Machine-learned estimates follow: all values approximate what the named method would give, and none is a calculation or measurement. Some random noise has been added.

Entry for a substitutional N atom at the Cr3Si/SiGe(001) interface (remark: an idealized interface): surrogate r2SCAN interfacial segregation energy = about -3.3 eV.
Result for interstitial Fe in the interfacial region of Li/SiGe(110) (remark: an idealized interface), surrogate r2SCAN level, solute segregation energy (energy with the dopant at its preferred interface site less that with it in the semiconductor): -0.5 eV.
If you need the segregation energy (minimum dopant energy over interface sites minus its energy within the semiconductor) for an extra H atom between lattice sites at the interface that Si(001) forms with Yb (fcc) (remark: an idealized interface), surrogate r2SCAN gives about -1.6 eV.
The surrogate r2SCAN functional places the segregation energy (final minus initial energy as the dopant leaves the semiconductor interior for the best interface site) for N on a host lattice site at the boundary between SiGe(001) and a film of Pt3Si (cementite type) (remark: an idealized interface) at -1.8 eV.
Next is one vanadium atom in an interstitial position at the interface of Si(001) with an overlayer of amorphous In0.8Nb0.2O1.7 (remark: an idealized interface; a learned potential made the glass), where surrogate r2SCAN puts the dopant segregation energy (best interface site relative to the semiconductor interior, negative if the interface is preferred) at -0.7 eV.
If you need the bulk-to-interface segregation energy for a substitutional Mg atom at an interface site in the Sn/Si(110) stack (remark: an idealized interface), surrogate r2SCAN gives -1.0 eV.
For the minimum segregation energy (interface minus semiconductor interior, at the most favourable site) for interstitial Na placed at the amorphous HfO2-on-Si3Ge(001) interface (remark: an idealized interface; a learned potential made the glass), the surrogate r2SCAN value is -3.8 eV.
Using surrogate r2SCAN, we find that the bulk-to-interface segregation energy for one Sc atom in an interstitial position at the SiGe(001) face beneath a layer of Nb5Si3 (remark: an idealized interface) is -3.0 eV.
What does surrogate r2SCAN give for the interfacial segregation energy (energy at the preferred interface site, taking the semiconductor interior as zero) of an extra Na atom between lattice sites at the interface that Ge(001) forms with YGe (remark: an idealized interface)? -1.3 eV.
The entry for the Pt interstitial at the plane of contact between TiB and Si(001) (remark: an idealized interface) records the surrogate r2SCAN best-site segregation energy (interface minus semiconductor interior) as -2.92 eV.
Based on surrogate r2SCAN, the segregation energy (negative when the best interface site is more stable than a site inside the semiconductor) for S at an interstitial site located at the SiGe(001)/CaSi (CrB type) boundary (remark: an idealized interface) is estimated at about -3.8 eV.
The table lists the surrogate r2SCAN segregation energy per dopant atom for an interface between Hf2Ga3 and Si(110) containing In substituting for Si (remark: an idealized interface) as -2.1 eV.
At the surrogate r2SCAN level, the segregation energy (minimum dopant energy over interface sites minus its energy within the semiconductor) for a substitutional Te atom at the interface of Ge(001) with an overlayer of PdIn (remark: an idealized interface) is -2.2 eV.
The entry for a single vanadium interstitial sitting between the Mo (bcc) film and the Ge(001) surface (remark: an idealized interface) records the surrogate r2SCAN segregation energy as -2.9 eV.
The surrogate r2SCAN segregation energy (final minus initial energy as the dopant leaves the semiconductor interior for the best interface site) for a single vanadium interstitial at the Si(110) face beneath a layer of Ti (remark: an idealized interface) is -3.6 eV.
